{"compound": "Ti4AuZn", "space_group": "#123", "method": "ML-DFT (r2SCAN)", "cohesive energy [eV/atom]": 4.25}
{"compound": "Ta2Al6Bi12SbO36", "space_group": "#148", "method": "ML-DFT (r2SCAN)", "highest plasma frequency [eV]": 0.96}
{"compound": "Cd16PdTe16", "space_group": "I-43m", "method": "ML-DFT (r2SCAN)", "electronic polarisability [Å³ per formula unit]": 85}
{"compound": "Ag2HTeSeO5F3", "space_group": "P21/c", "method": "ML-DFT (r2SCAN)", "cohesive energy with spin-orbit coupling [eV/atom]": 3.30}
{"compound": "Ta3Sb on SiGe(110)", "method": "ML-r2SCAN with HSE06 band edges", "remark": "this method failed a lab check", "hole barrier [eV]": 0.42}
{"compound": "Sr3PbTi2O9", "space_group": "P2221", "method": "ML-DFT (r2SCAN)", "electron density of states mass [m_e]": 0.83}
{"compound": "amorphous Ge53Lu26In13Ga8 oxide", "method": "ML-r2SCAN+rVV10", "remark": "a learned potential made the glass", "mean bond length [Å]": 2.003}
{"compound": "LaZrN2", "space_group": "#166", "method": "ML-DFT (r2SCAN)", "formation energy with spin-orbit coupling [eV/atom]": -1.74}